Predictions of a model fitted to DFT for materials that may not exist.

Formula; Space group; System; Theory; Remark; Result
Ca₄Ti₉Ga₆Pd₁₆; P3̄m1; -; ML-r2SCAN; -; shear modulus 36 GPa
amorphous 58.4MgO·24.2Ta₂O₅·17.4HfO₂; -; -; ML-r²SCAN with HSE06's shift; "a learned potential made the glass; this method failed a lab check"; predicted Tauc gap 5.0 eV
CaC6N12H4; I-4; -; ML-r2SCAN; -; hole mass 11 m_e
Ru(0001)/Mo-ended rhombohedral MoB2-type MoB₂(0001); -; -; ML-r²SCAN+rVV10; this method failed a lab check; work of separation 5.7 J/m²
half-Heusler YNiSb; -; (100) facet, from the bulk band edges; ML-r2SCAN; -; ionization energy 3.6 eV
Cs2I4O11; P21/c; -; ML-PBE0; without LO-TO splitting; highest zone-center phonon frequency 852 cm-1
RbBeScS₃; Cmcm; N at the S position (N_S); ML-r²SCAN with HSE06 band edges; further charges may be stable; transition level above valence band (0/-1) 0.5 eV
GaP/Al₀.₀₆₂₅Ga₀.₉₃₇₅As₀.₁₂₅P₀.₈₇₅ heterojunction, (001) orientation, at the in-plane lattice constant of AlAs₀.₆₈₇₅P₀.₃₁₂₅; -; -; ML-HSE06 with spin–orbit coupling; this method failed a lab check; hole barrier from the first layer into the second 0.0 eV
Pt₃Sn(111)/β-NaFeO2-type LiGaO₂(100); -; -; ML-r²SCAN+rVV10; this method failed a lab check; work of separation 1.8 J/m²
Cs₂ZnVS₄; Fddd; (110) facet; ML-r2SCAN; -; ionization energy 3.3 eV
BaHf₄Zn₂Ag₁₂Pd₂; P4/mmm; -; ML-PBEsol; -; shear modulus 33 GPa
GaSb(110) (F4̄3m)/MnTe(0001) (P6₃/mmc) heterojunction; -; -; ML-r²SCAN+rVV10 with HSE06 band edges; -; valence offset (film less substrate) 0.4 eV
Mo₃Al₂N; P4₁32; V_Al migration, path: the easiest; ML-r²SCAN on a learned potential's paths; -; migration barrier 0.7 eV
Zn on β-Ga2O3(001); -; -; ML-r²SCAN with HSE06 band edges; this method failed a lab check; electron barrier 0.7 eV
Hf₂AgSn₄; Cmcm; (061) facet; ML-LDA; -; work function 4.5 eV
two-layer Re₂ZrTe₆; -; -; ML-r²SCAN+rVV10; this method failed a lab check; work of separation 0.34 J/m²
CaSc₂Cu₂AgAl₃; Amm2; -; ML-r2SCAN; -; predicted band gap 0.0 eV
Ge₂MoO₇; Cmc2₁; -; ML-r²SCAN+rVV10; -; formation energy -1.9 eV/atom
Gd₄Ag₄O₉; Pm; -; ML-r²SCAN+U; -; formation energy -2.3 eV/atom
NaCl(100) (Fm3̄m)/NdOCl(001) (P4/nmm) heterojunction; -; -; ML-r²SCAN+rVV10 with HSE06 band edges; 4f levels left out; valence offset (film less substrate) -0.2 eV
amorphous Mg70Si11Sn11W8 oxide; -; -; ML-r²SCAN+rVV10; a learned potential made the glass; density 4.1 g/cm³
Sr₂GeO₄; Fddd; Al at the Ge position (Al_Ge); ML-HSE06; further charges may be stable; transition level above valence band (0/-1) 1.4 eV
interface between MgEr and Ga₂AsP(110); -; -; ML-r2SCAN; -; interface energy -1.8 J/m²
Ca₆HfTi₄VPd₄; P4/mmm; v_Pd migration, path: the easiest; ML-r²SCAN on a learned potential's paths; -; migration barrier 1.4 eV
In(101)/anti-rutile-type Ti₂N(101); -; -; ML-r²SCAN+rVV10; this method failed a lab check; work of separation 2.3 J/m²
β-Al₀.₅In₀.₂₅Ga₁.₂₅O₃/β-AlInₓGa₁₋ₓO₃ (x = 0.25) heterojunction, (2̄01) orientation, at the in-plane lattice constant of β-Al₀.₂₅Ga₁.₇₅O₃; -; -; an ML model of a dielectric-dependent hybrid with spin–orbit coupling; this method failed a lab check; hole barrier from the first layer into the second 0.2 eV
amorphous Ge₉As₇Te₁₁S₇₃; -; -; ML-r²SCAN+D3; a learned potential made the glass; formation energy 0.0 eV/atom
YTaMo; P4/nmm; (001) facet; ML-r2SCAN; -; work function 3.0 eV
Sr₃TiCoSbAs₂; P1̄; (011̄) facet, from the bulk band edges; ML-r2SCAN; -; ionization energy 2.9 eV
K₃Ce₃US₈; R3̄m; U monovacancy (V_U); ML-HSE06; further charges may be stable; transition level above valence band (+1/0) 0.6 eV
MgTa₃Ag₉Se₁₃; P6̄; Ta monovacancy (V_Ta); ML-HSE06; further charges may be stable; transition level above valence band (+1/0) 0.3 eV
Na(110)/rock salt-type ScN(001); -; -; ML-r²SCAN+rVV10; this method failed a lab check; work of separation 0.5 J/m²